{"formula": "V3Sb", "sg": "Pm-3n, no. 223", "case": "(211) surface plane", "xc": "ML-RPBE", "C adsorption energy (RPBE) [eV]": 0.72}
{"formula": "Cs5Sb8", "sg": "P21/c", "case": "at 300 K", "xc": "ML-DFT (r2SCAN)", "κL (isotopically pure) [W/m·K]": 0.240}